Estimated by a model fitted to DFT

Q: What does estimated r2SCAN+rVV10 give for Mo₂B(001) covered by Zr₅Ge₃(10-10)?
A: The work of separation W_sep is 4.38 J/m^2.

Q: What does estimated r2SCAN+rVV10 give for Sr₂Nb₅O₉(001) covered by Cu₃Al(021)?
A: The work of separation W_sep is 1.5 J/m^2.

Q: What does estimated r2SCAN+rVV10 give for P63/m Ti3Se4(10-10) on C2/m CoGe(100)?
A: The work of separation W_sep is 1.74 J/m^2.

Q: What does estimated r2SCAN+rVV10 give for Ba₃MgNb₂O₉(01-11) covered by SrBi₂O₄(100)?
A: The work of separation W_sep is 0.72 J/m^2.

Q: What does estimated r2SCAN+rVV10 give for Sr₂NBr(0001) covered by KErTe₂(0001)?
A: The work of separation W_sep is 0.19 J/m^2.

Q: What does estimated r2SCAN+rVV10 give for BaF₂(111) covered by V₂B₃(111) (remark: this method failed a lab check: work of separation)?
A: The work of separation W_sep is 0.75 J/m^2.

Q: What does estimated r2SCAN+rVV10 give for MgAl₂C₂(10-11) covered by ZrNi₃(10-11) (remark: this method failed a lab check: work of separation)?
A: The work of separation W_sep is 3.24 J/m^2.

Q: What does estimated r2SCAN+rVV10 give for Pt₃Ge(101) covered by Hf₃Al₃C₅(0001)?
A: The work of separation W_sep is 4.38 J/m^2.

Q: What does estimated r2SCAN+rVV10 give for ScPtSb(100) covered by PtSb(10-11) (remark: this method failed a lab check: work of separation)?
A: The work of separation W_sep is 2.33 J/m^2.

Q: What does estimated r2SCAN+rVV10 give for TiPtGe(110) covered by TaRuSb(110)?
A: The work of separation W_sep is 4.56 J/m^2.

Task: estimate the estimated r2SCAN+rVV10 result for CaO(100) covered by LiGa(100) (remark: this method failed a lab check: work of separation).
Answer: work of separation W_sep 0.78 J/m^2

Q: What does estimated r2SCAN+rVV10 give for Bi₂Te₃(0001) covered by Ti₃SiC₂(0001) (remark: this method failed a lab check: work of separation)?
A: The work of separation W_sep is 2.56 J/m^2.

Task: estimate the estimated r2SCAN+rVV10 result for Sc(0001) deposited on YPO₄(100) (zircon type) (remark: this method failed a lab check: a work of adhesion's change between two substrates).
Answer: work of separation W_sep 1.46 J/m^2

Task: estimate the estimated r2SCAN+rVV10 result for Pm-3m Ni3Si(100) on Pnnm OsSb2(010) (remark: this method failed a lab check: work of separation).
Answer: work of separation W_sep 2.88 J/m^2

Task: estimate the estimated r2SCAN+rVV10 result for CuGaS₂(110) covered by Ti₅Si₃(10-10) (remark: this method failed a lab check: work of separation).
Answer: work of separation W_sep 2.8 J/m^2

Q: What does estimated r2SCAN+rVV10 give for BaAgSb(11-20) covered by V₈N(100) (remark: this method failed a lab check: work of separation)?
A: The work of separation W_sep is 2.34 J/m^2.

Q: What does estimated r2SCAN+rVV10 give for NdMg₂(100) covered by Nb(110)?
A: The work of separation W_sep is 2.56 J/m^2.

Task: estimate the estimated r2SCAN+rVV10 result for OsAl₂(110) covered by V(110) (remark: this method failed a lab check: work of separation).
Answer: work of separation W_sep 4.67 J/m^2

Task: estimate the estimated r2SCAN+rVV10 result for P6/mmm YB2(10-11) on Pm-3m LiTl(100).
Answer: work of separation W_sep 1.68 J/m^2

Q: What does estimated r2SCAN+rVV10 give for CaO(100) covered by Li₃Sb(100)?
A: The work of separation W_sep is 0.9 J/m^2.

Q: What does estimated r2SCAN+rVV10 give for Ta(100) covered by PdSb₂(100)?
A: The work of separation W_sep is 3.04 J/m^2.

Task: estimate the estimated r2SCAN+rVV10 result for Nb(110) deposited on AlN(11−20) (wurtzite type) (remark: this method failed its lab check).
Answer: work of separation W_sep 2.56 J/m^2

Q: What does estimated r2SCAN+rVV10 give for Ce(001) on Al2O3(0001) (corundum structure) (remark: this method failed a lab check: a work of adhesion's change between two substrates)?
A: The work of separation W_sep is 1.87 J/m^2.

Task: estimate the estimated r2SCAN+rVV10 result for GdNbO₄(110) covered by AlN(10-10).
Answer: work of separation W_sep 1.93 J/m^2

Task: estimate the estimated r2SCAN+rVV10 result for CoAl(110) deposited on VC(001) (rock salt type) (remark: this method has passed no lab check, and failed one on pairs that react).
Answer: work of separation W_sep 2.79 J/m^2

Task: estimate the estimated r2SCAN+rVV10 result for Ti₃AlN(100) covered by Ru(10-10).
Answer: work of separation W_sep 4.76 J/m^2

Q: What does estimated r2SCAN+rVV10 give for Pm-3m NiAl(110) on Pm-3m ThTe(110)?
A: The work of separation W_sep is 2.13 J/m^2.

Q: What does estimated r2SCAN+rVV10 give for Na(110) deposited on AlN(10−10) (wurtzite type) (remark: this method failed its lab check)?
A: The work of separation W_sep is 1.01 J/m^2.

Task: estimate the estimated r2SCAN+rVV10 result for NaCl(100) covered by NdTe(100) (remark: this method failed a lab check: work of separation).
Answer: work of separation W_sep 0.24 J/m^2

Q: What does estimated r2SCAN+rVV10 give for LuRh₂(110) covered by Ag(110)?
A: The work of separation W_sep is 3.12 J/m^2.

Q: What does estimated r2SCAN+rVV10 give for NbRu(101) covered by BaAg₅(10-10)?
A: The work of separation W_sep is 2.68 J/m^2.

Task: estimate the estimated r2SCAN+rVV10 result for Pb(001) deposited on Al-terminated AlB₂(0001) (aluminium diboride type) (remark: this method has passed no lab check, and failed one on pairs that react).
Answer: work of separation W_sep 1.02 J/m^2